Surrogate-model predictions

Ca(111) on Ti-ended Ti2GaC(0001) (211 MAX structure) by ML-predicted r2SCAN+rVV10 (remark: this method has passed no lab check, and failed one on pairs that react) -> reversible work per unit area to separate the interface into two free surfaces 2.1 J/m²
cubic ZrRu(111) on an orthorhombic InS(010) substrate by ML-predicted r2SCAN+rVV10 (remark: this method failed a lab check: work of separation) -> work per unit area to separate the interface into two free surfaces 3.2 J/m²
cubic SrTiO3(100) on an orthorhombic SiSe2(010) substrate by ML-predicted r2SCAN+rVV10 -> work per unit area to separate the interface into two free surfaces 0.4 J/m²
orthorhombic Cu2SnTe3(010) on a tetragonal Rb2HgO2(101) substrate by ML-predicted r2SCAN+rVV10 (remark: this method failed a lab check: work of separation) -> work per unit area to separate the interface into two free surfaces 0.3 J/m²